## monolayer TiS3 on Ti3C2Cl2
ML-r2SCAN+rVV10 results
rigid work of separation: 0.28 J m⁻²

## ML titanium trisulfide on an AuIn2 (111) electrode
ML-r2SCAN+rVV10 results
rigid work of separation: 0.55 J m⁻²